Task: estimate the ML-r2SCAN result for Ag4Au27La2Mg2Sc in I4/m, no. 87.
Answer: sunlight absorbed by an opaque piece 30.0 %